Estimated by a model fitted to DFT

hafnon, HfSiO4, N in interstitial configuration with charge -1 by estimated r2SCAN => kinetic barrier to long-range diffusion 1.27 eV
bixbyite In2O3, Cl occupying one O site directly beside one Mo atom in place of a host In atom by estimated HSE06 (remark: shallow levels aren't counted) => transition level above valence band (+3/+2) 1.8 eV
silicon, nearest-neighbor pair of S substituting for Si and Pd at a Si site by surrogate HSE06 (remark: shallow levels aren't counted) => (+1/0) level measured from the valence band maximum 0.67 eV
theta-Al2O3 in C2/m, Al replacing an O atom paired with Cd replacing an Al atom by ML-predicted HSE06 (remark: shallow levels aren't counted) => depth of the +4/+2 level below the CBM 4.27 eV
monoclinic HfO2 in P21/c, V_Hf-Cr_i complex by ML-estimated HSE06 => charge-neutral pair binding energy 7.94 eV
ZnSe in F-43m, interstitial Co diffusion, zinc-blende, charge 0 by ML-r2SCAN => migration barrier 0.26 eV
4H-SiC, As on Si moving with a neighbouring V_Si, q = 0 by ML-HSE06 => migration enthalpy 5.12 eV
cubic diamond (C), nearest-neighbour pair of Si substituting for C and B occupying one C site by ML-estimated HSE06 (remark: shallow levels aren't counted) => transition level above valence band (+1/0) 0.29 eV
TiO2 in I41/amd, interstitial nickel diffusion, anatase, charge +3 by ML-HSE06 => activation energy for migration 0.92 eV
monoclinic ZrO2, nearest-neighbour pair of a vacant Zr site and substitutional Sn on the Zr site by ML-predicted HSE06 => binding energy (positive if they attract) (between neutral defects) 0.18 eV
sinoite (Si2N2O), single N atom replacing O and an extra Co atom between lattice sites side by side by ML-HSE06 (remark: shallow levels aren't counted) => ε(+1/0) − E_V 2.18 eV
Cu2O in Pn-3m, migration of interstitial Ta, cuprite, charge +5 by estimated r2SCAN => migration barrier 1.37 eV
zinc-blende BN, Sr_B substitution beside a C atom occupying a B site by estimated HSE06 => binding energy for all-neutral constituents 5.07 eV
zircon, ZrSiO4, In_Si substitution paired with selenium at an oxygen site by ML-predicted HSE06 (remark: shallow levels aren't counted) => transition level below conduction band (0/-1) 4.31 eV
MgO in Fm-3m, Ti atom at an interstitial site in charge state +1, rock-salt by ML-predicted r2SCAN => kinetic barrier to long-range diffusion 0.97 eV
zinc-blende GaP, Mn on Ga's site next to interstitial N by ML-estimated HSE06 => binding energy for Mn_Ga(0) + N_i(+1) → Mn_Ga–N_i(+1) 0.75 eV